Estimated by a model fitted to DFT

| Compound | Space group | Case | Theory | Result |
|---|---|---|---|---|
| wurtzite GaN | P6$_{3}$mc | pair made of As at the N position and Lu at the Ga position | ML-estimated DFT-HSE06 | E$_{b}$ ($\mathrm{As_{N}}$ (q = 0) + $\mathrm{Lu_{Ga}}$ (q = 0) ⇌ ($\mathrm{As_{N}}$–$\mathrm{Lu_{Ga}}$) (q = 0), energy cost of separating the pair) -0.36 eV |
| zinc-blende InP | F-43m | Sn on In's site next to interstitial F | ML-predicted DFT-HSE06 | E$_{b}$ (Fermi level in the middle of the gap, energy cost of separating the pair) 0.42 eV |
| sinoite (Si$_{2}$N$_{2}$O) | - | pair made of F at the N position and antisite O on the N sublattice | ML-DFT-HSE06 | E$_{b}$ (neutral defects, energy cost of separating the pair) 1.03 eV |
| zircon-type HfSiO$_{4}$ | - | pair made of Mg at the Si position and a Si vacancy defect | ML-DFT-HSE06 | E$_{b}$ (Fermi level in the middle of the gap, energy cost of separating the pair) -1.81 eV |
| bixbyite In$_{2}$O$_{3}$ | - | pair made of As at the O position and Ti at the In position | ML-DFT-HSE06 | E$_{b}$ (neutral defects, energy cost of separating the pair) 1.47 eV |
| anatase (TiO$_{2}$) | - | pair made of Hf at the Ti position and the Co interstitial | ML-estimated DFT-HSE06 | E$_{b}$ (neutral defects, energy cost of separating the pair) -0.07 eV |
| α-Al$_{2}$O$_{3}$ | R-3c | pair made of Sn at the Al position and the F interstitial | estimated DFT-HSE06 | E$_{b}$ (neutral defects, energy cost of separating the pair) 4.87 eV |
| monoclinic HfO$_{2}$ | - | pair made of Mo at the Hf position and Ta at the Hf position | estimated DFT-HSE06 | E$_{b}$ ($\mathrm{Mo_{Hf}}$ (q = 0) + $\mathrm{Ta_{Hf}}$ (q = +1) ⇌ ($\mathrm{Mo_{Hf}}$–$\mathrm{Ta_{Hf}}$) (q = +1), energy cost of separating the pair) 0.04 eV |
| wurtzite AlN | P63mc | Ga on Al's site next to Mn on Al's site | surrogate DFT-HSE06 | E$_{b}$ ($\mathrm{Ga_{Al}}$ (q = 0) + $\mathrm{Mn_{Al}}$ (q = 0) ⇌ ($\mathrm{Ga_{Al}}$–$\mathrm{Mn_{Al}}$) (q = 0), energy cost of separating the pair) 0.01 eV |
| ordered Hf$_{0.5}$Zr$_{0.5}$O$_{2}$ | Pc | pair made of Mg at the Zr position and the N interstitial, an ordered alloy | ML-DFT-HSE06 | E$_{b}$ ($\mathrm{Mg_{Zr}}$ (q = -2) + $\mathrm{N_{i}}$ (q = +1) ⇌ ($\mathrm{Mg_{Zr}}$–$\mathrm{N_{i}}$) (q = -1), energy cost of separating the pair) 0.94 eV |
| zinc-blende GaAs | F-43m | Zn on Ga's site next to interstitial Cl | surrogate DFT-HSE06 | E$_{b}$ ($\mathrm{Zn_{Ga}}$ (q = -1) + $\mathrm{Cl_{i}}$ (q = 0) ⇌ ($\mathrm{Zn_{Ga}}$–$\mathrm{Cl_{i}}$) (q = -1), energy cost of separating the pair) 0.26 eV |
| 4H-SiC | P63mc | Be on Si's site next to In on Si's site | surrogate DFT-HSE06 | E$_{b}$ ($\mathrm{Be_{Si}}$ (q = -2) + $\mathrm{In_{Si}}$ (q = -1) ⇌ ($\mathrm{Be_{Si}}$–$\mathrm{In_{Si}}$) (q = -3), energy cost of separating the pair) -0.84 eV |
| rhombohedral LaAlO3 | R-3c | interstitial Be next to interstitial Ni | estimated DFT-HSE06 | E$_{b}$ ($\mathrm{Be_{i}}$ (q = +2) + $\mathrm{Ni_{i}}$ (q = +2) ⇌ ($\mathrm{Be_{i}}$–$\mathrm{Ni_{i}}$) (q = +4), energy cost of separating the pair) -0.37 eV |
| baddeleyite (ZrO$_{2}$) | - | pair made of I at the O position and Ti at the Zr position | ML-DFT-HSE06 | E$_{b}$ (neutral defects, energy cost of separating the pair) 2.18 eV |
| 2H-WSe2 | P63/mmc | In on W's site next to N on Se's site | ML-estimated DFT-HSE06 | E$_{b}$ (Fermi level at the valence band maximum, energy cost of separating the pair) 0.41 eV |
| zincblende GaP | - | pair made of Ba at the Ga position and the K interstitial | ML-DFT-HSE06 | E$_{b}$ ($\mathrm{Ba_{Ga}}$ (q = -1) + $\mathrm{K_{i}}$ (q = +1) ⇌ ($\mathrm{Ba_{Ga}}$–$\mathrm{K_{i}}$) (q = 0), energy cost of separating the pair) 0.59 eV |